Surrogate-model predictions (not simulated directly):

a-Si0.61Y0.34B0.05O1.5N0.2 by ML-r2SCAN+rVV10 (remark: a learned potential made the glass) -> gravimetric density 3.5 g/cc